Rough figures, taken from calculations and perturbed at random.

The table lists the approximate HSE06 hybrid DFT conduction band offset (In0.25Ga0.75As less GaAs) for the interface between In0.25Ga0.75As and the GaAs(001) substrate as -0.2 eV.
In the approximate r2SCAN meta-GGA description of the interface between In0.25Ga0.75As and the GaAs(001) substrate, the conduction band offset (In0.25Ga0.75As less GaAs) is -0.3 eV.
Result for the Si0.5Ge0.5-on-Si(110) heterojunction (remark: the alloy is an ordered stand-in), approximate r2SCAN meta-GGA level, conduction band offset (Si0.5Ge0.5 less Si): -0.12 eV.
For the interface between AlN and the GaN(0001) substrate, we find the approximate r2SCAN meta-GGA conduction band offset (AlN less GaN) to be about 1.39 eV.
Approximate r2SCAN meta-GGA predicts the conduction band offset (Al0.25Ga0.75As less GaAs) for the interface between Al0.25Ga0.75As and the GaAs(001) substrate to be 0.2 eV.
Estimated conduction band offset (AlN less GaN) for the interface between AlN and the GaN(0001) substrate (approximate r2SCAN meta-GGA): 1.49 eV.
Approximate r2SCAN meta-GGA puts the conduction band offset (In0.5Ga0.5As less InP) for the interface of In0.5Ga0.5As on InP(001) at -0.5 eV.
For the interface of GaAs on Ge(110), the approximate r2SCAN meta-GGA conduction band offset (GaAs less Ge) is -0.07 eV.
The table lists the approximate HSE06 hybrid DFT conduction band offset (In0.5Ga0.5As less InP) for the interface between In0.5Ga0.5As and the InP(001) substrate as about -0.4 eV.
With the approximate HSE06 hybrid DFT functional, the conduction band offset (Si0.5Ge0.5 less Si) for the interface of Si0.5Ge0.5 on Si(111) (remark: the alloy is an ordered stand-in) works out to 0.12 eV.
System: the interface between AlAs and the GaAs(001) substrate; functional: approximate r2SCAN meta-GGA; conduction band offset (AlAs less GaAs): about 0.38 eV.
According to approximate HSE06 hybrid DFT, the conduction band offset (Si0.75Ge0.25 less Si) for the Si0.75Ge0.25-on-Si(001) heterojunction (remark: the alloy is an ordered stand-in) equals 0.02 eV.
